Estimates, from a fitted model

Columns: ML-estimated energy of formation [eV/atom]; ML-estimated bulk modulus [GPa]; ML-estimated heat conductivity [W m⁻¹ K⁻¹]; ML-estimated melting point [K]
Co$_{3}$CsSe$_{4}$ is -0.58 27.5 1.5 1100
BrNi is -0.46 26.5 11 850
BiF is -1.38 46.1 24 690
CsEuH$_{2}$S$_{3}$ is -1.21 20.5 1.3 830
Al0.38Y0.62N is -1.72 149 4.1 2100
AgLiS is -0.78 54 1.2 1200
Ba$_{4.92}$Pb$_{0.08}$Nb$_{4}$O$_{15}$ is -3.19 118 1.4 1900
H$_{2}$S$_{4}$W is -0.31 12.7 2.5 550